Surrogate-model predictions

estimated DFT-HSE06 gives a defect pair of substitutional Lu on the Hf site and interstitial O in m-HfO₂ a binding energy (positive if they attract) (between neutral defects) of 1.04 eV.